Estimates, from a fitted model

For each compound: ML-estimated lattice thermal conductivity [W/(m K)]; ML-estimated melting temperature [kelvins]; ML-estimated room-temperature thermal conductivity [W/m·K]; ML-estimated Debye temperature θ_D [K]
AgSe: 0.62, 867, 2.35, 152
EuMn2N2: 8.6, 1705, 6.4, 389
NbV₂Si₄Pt₄: 5.1, 1613, 3.16, 318
CeGe₄Sb₁₂: 1.14, 890, 1.98, 219
Al₂Pd₂Eu: 3.96, 1430, 24.8, 232
BiSnSe₃: 0.85, 926, 0.81, 180
Ga₃PtCe [I4mm, No. 107]: 3.45, 1438, 16.2, 253
Ce3Cu3Bi4: 1.88, 1436, 1.90, 226
PtSb2Te: 2.41, 1168, 2.34, 209
In₄S₃: 1.10, 933, 1.03, 225
OsAl₃: 5.5, 1753, 10.2, 436
IrErSb: 3.18, 2023, 8.4, 235
Ga2Hg6Te9: 0.57, 920, 0.83, 144
MnTiNi₂Sb₂ [F-43m, No. 216]: 3.30, 1317, 3.73, 319
InGeSe₃: 1.94, 1024, 1.47, 188
NiCaAs: 4.51, 1439, 16.7, 308